Machine-learning estimates, not calculations

Formula	Space group	Case	Functional	Remark	Result
m-zirconium dioxide	-	(Niᵢ–Kᵢ) defect complex	ML-DFT-HSE06	shallow levels aren't counted	transition level above valence band (+4/+3) 0.62 eV
diamond-cubic silicon	#227	Pdᵢ diffusion, singly positive	ML-DFT-HSE06	-	migration barrier 0.25 eV
bromellite (beryllium oxide)	-	pair made of an interstitial vanadium atom and an interstitial F atom	ML-DFT-HSE06	shallow levels aren't counted	transition level below conduction band (0/-1) 1.93 eV
rutile titanium dioxide	#136	Asᵢ diffusion, singly positive	ML-predicted DFT-r2SCAN	-	migration barrier 0.86 eV
ferroelectric orthorhombic hafnia	-	(Oᵢ–Ag_Hf) defect complex	ML-DFT-HSE06	-	binding energy (positive if they attract) (between neutral defects) 1.35 eV
diamond-cubic Ge	Fd-3m	Be on Ge's site next to In on Ge's site	ML-predicted DFT-HSE06	-	binding energy (positive if they attract) (Be_Ge(-2) + In_Ge(-1) + 2 h⁺ → Be_Ge–In_Ge(-1)) 0.03 eV
cubic yttria	#206	(Cuᵢ–Ca_Y) defect complex	surrogate DFT-HSE06	shallow levels aren't counted	transition level above valence band (0/-2) 5.11 eV
rutile germania	#136	Brᵢ diffusion, singly positive	ML-DFT-r2SCAN	-	migration barrier 0.69 eV
wurtzite gallium nitride	#186	(Mnᵢ–C_Ga) defect complex	surrogate DFT-HSE06	-	binding energy (positive if they attract) (between neutral defects) 2.05 eV
IGZO (InGaZnO₄)	#10	(Sc_In–F_O) defect complex, ordered alloy	ML-DFT-HSE06	-	binding energy (positive if they attract) (between neutral defects) 0.13 eV
wurtzite zinc oxide	#186	(Liᵢ–C_Zn) defect complex	ML-predicted DFT-HSE06	-	binding energy (positive if they attract) (between neutral defects) 0.87 eV
rock-salt tantalum carbide	#225	diffusion of the Al_C-V_C complex	ML-predicted DFT-r2SCAN	-	migration barrier 4.25 eV
alpha-Al2O3	R-3c	Fe on Al's site next to a vacancy of Al	estimated DFT-HSE06	-	binding energy (positive if they attract) (Fe_Al(0) + v_Al(-3) → Fe_Al–v_Al(-3)) 0.39 eV
2H-molybdenum disulphide	#194	(Y_Mo–P_S) defect complex	ML-DFT-HSE06	-	binding energy (positive if they attract) (Fermi level at the valence band's top) 0.44 eV
alpha-tin monoxide	#129	(Y_Sn–Ag_Sn) defect complex	ML-DFT-HSE06	-	binding energy (positive if they attract) (Ag_Sn(-1) + Y_Sn(+1) → Ag_Sn–Y_Sn(0)) 0.31 eV
β-silicon nitride	-	pair made of an interstitial vanadium atom and As substituting for N	surrogate DFT-HSE06	-	binding energy (positive if they attract) (As_N(0) + vanadium_i(+2) → As_N–vanadium_i(+2)) 0.63 eV
CdTe	F-43m	Mo migration by the interstitial mechanism, zinc-blende, charge +2	ML-predicted DFT-r2SCAN	-	migration barrier 0.86 eV
zinc-blende ZnSe	#216	(Cu_Zn–Be_Zn) defect complex	ML-estimated DFT-HSE06	-	binding energy (positive if they attract) (Be_Zn(0) + Cu_Zn(-1) → Be_Zn–Cu_Zn(-1)) 0.06 eV
zinc-blende ZnTe	#216	Siᵢ diffusion, doubly positive	ML-estimated DFT-r2SCAN	-	migration barrier 0.91 eV
wurtzite AlN	P63mc	Br on N's site next to O on N's site	ML-estimated DFT-HSE06	-	binding energy (positive if they attract) (Fermi level at the valence band's top) -0.89 eV
β-gallium(III) oxide	-	(Sn_Ga–P_Ga) defect complex	estimated DFT-HSE06	-	binding energy (positive if they attract) (Fermi level at the conduction band's bottom) 0.24 eV
4H-silicon carbide	-	(Mg_Si–B_C) defect complex	ML-estimated DFT-HSE06	-	binding energy (positive if they attract) (B_C(+1) + Mg_Si(+1) → B_C–Mg_Si(+2)) 1.53 eV
zinc-blende ZnS	F-43m	K on Zn's site next to interstitial Cr	ML-predicted DFT-HSE06	-	binding energy (positive if they attract) (Fermi level at the valence band's top) 0.9 eV
rhombohedral lithium tantalate	#161	diffusion of the Te_O-V_O complex, doubly positive	ML-predicted DFT-HSE06	-	migration barrier 2.82 eV
ZB indium phosphide	-	(Ga_In–As_P) defect complex	ML-predicted DFT-HSE06	-	binding energy (positive if they attract) (between neutral defects) 0.06 eV
zinc-blende aluminum arsenide	-	(Si_Al–Lu_Al) defect complex	surrogate DFT-HSE06	-	binding energy (positive if they attract) (Lu_Al(0) + Si_Al(+1) → Lu_Al–Si_Al(+1)) 0.08 eV
2H-WSe2	P63/mmc	Ga on W's site next to N on Se's site	ML-predicted DFT-HSE06	shallow levels aren't counted	transition level above valence band (-2/-3) 1.05 eV
zinc-blende SiGe	-	(P_Si–O_Si) defect complex, ordered alloy	ML-DFT-HSE06	shallow levels aren't counted	transition level above valence band (+2/+1) 0.01 eV
α-quartz SiO2	P3221	F on O's site next to S on O's site	surrogate DFT-HSE06	-	binding energy (positive if they attract) (F_O(-1) + S_O(0) → F_O–S_O(-1)) 0.72 eV
bixbyite In2O3	Ia-3	C on In's site next to Te on O's site	ML-predicted DFT-HSE06	-	binding energy (positive if they attract) (C_In(+1) + Te_O(0) → C_In–Te_O(+1)) 1.81 eV
cubic boron arsenide	-	(Oᵢ–V_As) defect complex	ML-predicted DFT-HSE06	-	binding energy (positive if they attract) (v_As(-1) + O_i(0) → v_As–O_i(-1)) 2.51 eV
h-BN	P63/mmc	Ge on B's site next to W on B's site	estimated DFT-HSE06	-	binding energy (positive if they attract) (Ge_B(-1) + W_B(0) → Ge_B–W_B(-1)) 1.07 eV